Estimates for ideal, clean interfaces

Pd2Si (10-10) (P-62m) grown on Tl (10-10) (P63/mmc) was studied in ML-predicted r2SCAN+rVV10, where its work of separation equals 1.72 J/m².
Within ML-predicted r2SCAN+rVV10, a Nb (110) coating on NaF (110) (rock salt structure) (remark: this method failed a lab check: a work of adhesion's change between two substrates) is found to have a work of separation of 0.9 J/m².
Within ML-predicted r2SCAN+rVV10, Fd-3m MgIn2S4(100) on I4/mmm Sr2ZnN2(001) is found to have a work of separation of 0.75 J/m².
ScBO3 (10-14) (R-3c) grown on Ag2BaGeS4 (001) (I-42m) was studied in ML-predicted r2SCAN+rVV10, where its work of separation equals 0.45 J/m².
Within ML-predicted r2SCAN+rVV10, VB2 (10-12) (P6/mmm) grown on BaZnO2 (01-12) (P3121) (remark: this method failed a lab check: work of separation) is found to have a work of separation of 2.17 J/m².
Within ML-predicted r2SCAN+rVV10, a Pb (001) coating on B-ended TiB2 (0001) (aluminium diboride structure) (remark: this method has passed no lab check, and failed one on pairs that react) is found to have a work of separation of 2.04 J/m².
Within ML-predicted r2SCAN+rVV10, Fe3Si (100) (Fm-3m) grown on PtSn (10-11) (P63/mmc) is found to have a work of separation of 3.63 J/m².
Within ML-predicted r2SCAN+rVV10, Pm-3m Pd3Sn(100) on C2/c Cu6Sn5(110) is found to have a work of separation of 3.18 J/m².